Approximate values from a learned model for real and hypothetical materials

With ML-r²SCAN with HSE06 band edges, we obtain for ZnS (001) with a Mo$_{8}$P$_{5}$ overlayer (remark: this method failed a lab check) an electron barrier of 1.36 eV.
Calculations on AlGaN$_{2}$ (0001) with a Ho overlayer with ML-r²SCAN with HSE06 band edges (remark: this method failed a lab check; 4f levels left out) yield an electron barrier of 1.13 eV.
Calculations on Pt3Pb on InP(001) with ML-r²SCAN with HSE06 band edges (remark: this method failed a lab check) yield an electron barrier of 0.41 eV.
Calculations on GaN (0001) with a CaAu$_{5}$ overlayer with ML-r²SCAN with HSE06 band edges (remark: this method failed a lab check) yield an electron barrier of 1.06 eV.